Neural-network predictions for possibly hypothetical materials (not simulated directly).

1. InP/CdSTe (Te fraction 0.0625) grown on In0.375Ga0.625As(001): ML-HSE06 + spin-orbit coupling (remark: this method failed a lab check) valence band offset (InP relative to CdS0.9375Te0.0625) 0.60 eV
2. AlAsSb (Sb fraction 0.25)/HgZnSe (Hg fraction 0.5) grown on InP(001): ML-HSE06 + spin-orbit coupling (remark: this method failed a lab check) valence band offset (AlAs0.75Sb0.25 relative to Hg0.5Zn0.5Se) 0.39 eV
3. GaAs0.25Sb0.75/In0.125Al0.875As0.125Sb0.875 on InAs(001): ML-HSE06 + spin-orbit coupling (remark: this method failed a lab check) valence band offset (GaAs0.25Sb0.75 relative to In0.125Al0.875As0.125Sb0.875) 0.36 eV
4. InGaP (In fraction 0.25)/Hg0.125Zn0.875S0.0625Se0.9375 grown on GaAs(001): ML-HSE06 + spin-orbit coupling (remark: this method failed a lab check) valence band offset (In0.25Ga0.75P relative to Hg0.125Zn0.875S0.0625Se0.9375) 0.32 eV
5. In0.6875Al0.3125As0.5625Sb0.4375/InAs grown on GaSb(001): ML-HSE06 + spin-orbit coupling (remark: this method failed a lab check) valence band offset (In0.6875Al0.3125As0.5625Sb0.4375 relative to InAs) 0.23 eV
6. AlGaP (Al fraction 0.1875)/GaAsSb (Sb fraction 0.125) grown on GaAs0.1875P0.8125(001): ML-HSE06 + spin-orbit coupling (remark: this method failed a lab check) valence band offset (Al0.1875Ga0.8125P relative to GaAs0.875Sb0.125) -1.02 eV
7. InAlAs (In fraction 0.5625)/Hg0.4375Zn0.25Mg0.3125S0.3125Se0.6875 grown on ZnSe0.4375Te0.5625(001): ML-HSE06 + spin-orbit coupling (remark: this method failed a lab check) valence band offset (In0.5625Al0.4375As relative to Hg0.4375Zn0.25Mg0.3125S0.3125Se0.6875) 0.65 eV
8. Al0.6875Ga0.3125As0.125P0.875/GaAs on GaP(001): ML-HSE06 + spin-orbit coupling (remark: this method failed a lab check) valence band offset (Al0.6875Ga0.3125As0.125P0.875 relative to GaAs) -1.01 eV
9. InAlAs (In fraction 0.5)/AlAsSb (Sb fraction 0.625) grown on GaAs(001): ML-HSE06 + spin-orbit coupling (remark: this method failed a lab check) valence band offset (In0.5Al0.5As relative to AlAs0.375Sb0.625) -0.53 eV
10. CdMgSe (Cd fraction 0.125)/GaAsSb (Sb fraction 0.875) grown on InAs(110): ML-HSE06 + spin-orbit coupling (remark: this method failed a lab check) valence band offset (Cd0.125Mg0.875Se relative to GaAs0.125Sb0.875) -2.21 eV
11. Hg0.6875Zn0.3125Te/MgTe on MgS0.125Te0.875(001): ML-HSE06 + spin-orbit coupling (remark: this method failed a lab check) valence band offset (Hg0.6875Zn0.3125Te relative to MgTe) 1.05 eV
12. AlGaN (Al fraction 0.1875)/In0.0625Al0.1875Ga0.75N grown on AlN(0001): ML-HSE06 + spin-orbit coupling (remark: this method failed a lab check) valence band offset (Al0.1875Ga0.8125N relative to In0.0625Al0.1875Ga0.75N) -0.14 eV
13. InGaSb (In fraction 0.1875)/InGaSb (In fraction 0.375) grown on GaSb(001): ML-HSE06 + spin-orbit coupling (remark: this method failed a lab check) valence band offset (In0.1875Ga0.8125Sb relative to In0.375Ga0.625Sb) -0.06 eV
14. InGaAs (In fraction 0.75)/Al0.4375Ga0.5625As0.25Sb0.75 grown on In0.3Ga0.7As(001): ML-HSE06 + spin-orbit coupling (remark: this method failed a lab check) valence band offset (In0.75Ga0.25As relative to Al0.4375Ga0.5625As0.25Sb0.75) -0.44 eV
15. InGaSb (In fraction 0.3125)/InAlSb (In fraction 0.5) grown on In0.5Al0.5Sb(001): ML-HSE06 + spin-orbit coupling (remark: this method failed a lab check) valence band offset (In0.3125Ga0.6875Sb relative to In0.5Al0.5Sb) 0.30 eV
16. AlAs/InAlP (In fraction 0.75) grown on InP(001): ML-HSE06 + spin-orbit coupling (remark: this method failed a lab check) valence band offset (AlAs relative to In0.75Al0.25P) 0.13 eV
17. GaAs/GaAsP (P fraction 0.125) grown on InP(001): ML-HSE06 + spin-orbit coupling (remark: this method failed a lab check) valence band offset (GaAs relative to GaAs0.875P0.125) 0.02 eV
18. In0.875Ga0.125As0.8125P0.1875/In0.125Ga0.875As0.3125Sb0.6875 grown on InAs(001): ML-HSE06 + spin-orbit coupling (remark: this method failed a lab check) valence band offset (In0.875Ga0.125As0.8125P0.1875 relative to In0.125Ga0.875As0.3125Sb0.6875) -0.50 eV
19. SiGe (Ge fraction 0.84375)/AlAsSb (Sb fraction 0.5) grown on Si0.5Ge0.5(001): ML-HSE06 + spin-orbit coupling (remark: this method failed a lab check) valence band offset (Si0.15625Ge0.84375 relative to AlAs0.5Sb0.5) 0.33 eV
20. Hg0.1875Mg0.8125S0.4375Se0.1875Te0.375/In0.125Al0.0625Ga0.8125Sb grown on InP(001): ML-HSE06 + spin-orbit coupling (remark: this method failed a lab check) valence band offset (Hg0.1875Mg0.8125S0.4375Se0.1875Te0.375 relative to In0.125Al0.0625Ga0.8125Sb) -1.65 eV
21. CdSTe (Te fraction 0.375)/AlGaSb (Al fraction 0.375) grown on InAs(001): ML-HSE06 + spin-orbit coupling (remark: this method failed a lab check) valence band offset (CdS0.625Te0.375 relative to Al0.375Ga0.625Sb) -1.05 eV
22. In0.25Ga0.75As0.1875Sb0.8125/CdMgSe (Cd fraction 0.8125) grown on GaSb(001): ML-HSE06 + spin-orbit coupling (remark: this method failed a lab check) valence band offset (In0.25Ga0.75As0.1875Sb0.8125 relative to Cd0.8125Mg0.1875Se) 1.52 eV
23. In0.9375Ga0.0625As0.9375Sb0.0625/In0.25Ga0.75As0.375Sb0.625 grown on Al0.5Ga0.5Sb(001): ML-HSE06 + spin-orbit coupling (remark: this method failed a lab check) valence band offset (In0.9375Ga0.0625As0.9375Sb0.0625 relative to In0.25Ga0.75As0.375Sb0.625) -0.37 eV
24. AlAsSb (Sb fraction 0.4375)/Ge grown on InP(001): ML-HSE06 + spin-orbit coupling (remark: this method failed a lab check) valence band offset (AlAs0.5625Sb0.4375 relative to Ge) -0.81 eV